Approximate values: calculated results with some random noise added.

Method: approximate DFT-r2SCAN; property: transition level ε(+/0) measured from the VBM; structure: B on Mg's site in MgO (Fm-3m); value: about 4.83 eV.
Evaluating the conduction band lineup (CdS₀.₀₆₂₅Se₀.₉₃₇₅ measured from GaSb) for the junction between GaSb and CdSe₀.₉₃₇₅S₀.₀₆₂₅ on GaSb(110) (remark: this method failed a lab check: barrier for electrons) with approximate HSE06 with spin–orbit coupling gives -0.85 eV.
This section concerns Pm-3m SrTiO3(100) on P63mc InN(10-10), whose conduction band lineup (SrTiO₃ measured from InN) in approximate r2SCAN+rVV10 with HSE06 band edges is 1.65 eV.
We consider the point defect Al_La in hexagonal La₂O₃ (P3̄m1), for which the approximate PBE0 transition level ε(+/0) measured from the VBM is about 1.33 eV.
Result for CuPd(110) in contact with Sr-terminated SrHfO₃(101) (remark: this method failed a lab check: a work of adhesion's change between two substrates), approximate r2SCAN+rVV10 level, work of separation: 0.5 J m⁻².
For V_O-mediated C_O diffusion in MgO (neutral, unpaired electrons: 2) (remark: If the spin changes on the way, to 0 unpaired electrons, the barrier in r2SCAN could be as low as 3.45 eV; If the spin changes on the way, to 0 unpaired electrons, the barrier in HSE06 could be as low as 3.22 eV), the maximum saddle-point energy of jumps in which the solute moves expected from approximate DFT-r2SCAN is 3.3 eV.
Our approximate r2SCAN (Ansatz, unrelaxed, k points: 2) estimate of the segregation energy E_seg from the bulk for a substitutional boron impurity at the amorphous-Ti₀.₅₀Si₀.₅₀-on-Si contact (sample 14, atomic plane 1, Si site 3, first shell of 4 Ti and 2 Si) is about -0.31 eV.
Applied to the GeO₂(110) [P4₂/mnm]/AlInAs₂(100) [P4̄m2] [zincblende (110)] heterojunction, approximate r2SCAN+rVV10 with HSE06 band edges gives the valence band lineup (GeO₂ measured from AlInAs₂) as about -2.7 eV.
